Estimates for ideal, clean interfaces

Sr(10-11)/RbHoO2(10-14) / ML-estimated r²SCAN+rVV10 (remark: this method failed a lab check: work of separation) / work of separation W_sep 0.79 J/m^2
P63/mmc PtSn(10-10) on P63/mcm Zr5Si3(10-10) / ML-estimated r²SCAN+rVV10 / work of separation W_sep 3.01 J/m^2
Au(111)/Pd2B(101) / ML-estimated r²SCAN+rVV10 / work of separation W_sep 2.58 J/m^2
V2B3(010)/ZrH2(101) / ML-estimated r²SCAN+rVV10 / work of separation W_sep 3.57 J/m^2
TiW(110) [bcc (110)]/CdF2(110) / ML-estimated r²SCAN+rVV10 (remark: this method failed a lab check: work of separation) / work of separation W_sep 2.5 J/m^2
Ca(100)/Cs(110) / ML-estimated r²SCAN+rVV10 / work of separation W_sep 0.34 J/m^2
I-42m Cu2CdSiTe4(001) on Pm-3m SrZrO3(110) / ML-estimated r²SCAN+rVV10 / work of separation W_sep 0.65 J/m^2
ErAs(100)/CuSe2(101) / ML-estimated r²SCAN+rVV10 / work of separation W_sep 0.88 J/m^2
Ru5Si3(100)/TiO2(101) (I4_1/amd) / ML-estimated r²SCAN+rVV10 (remark: this method failed a lab check: work of separation) / work of separation W_sep 1.69 J/m^2
Mg(0001) on an antifluorite-type Li2O(110) substrate / ML-estimated r²SCAN+rVV10 (remark: this method failed a lab check: a work of adhesion's change between two substrates) / work of separation W_sep 0.77 J/m^2
NaAlF4(010)/RbDyO2(10-14) / ML-estimated r²SCAN+rVV10 / work of separation W_sep 0.73 J/m^2
NiSi2(110)/Dy(10-10) / ML-estimated r²SCAN+rVV10 / work of separation W_sep 3.46 J/m^2
F-43m SiC(110) on F-43m GaN(110) / ML-estimated r²SCAN+rVV10 / work of separation W_sep 5.53 J/m^2
Pm-3m NbRh3(100) on I41/amd Mo2N(101) / ML-estimated r²SCAN+rVV10 / work of separation W_sep 4.9 J/m^2
MnIr(112)/Ge2ON2(110) / ML-estimated r²SCAN+rVV10 (remark: this method failed a lab check: work of separation) / work of separation W_sep 2.32 J/m^2
P6/mmm YCu5(0001) on Pm-3m SrMg(111) / ML-estimated r²SCAN+rVV10 / work of separation W_sep 2.09 J/m^2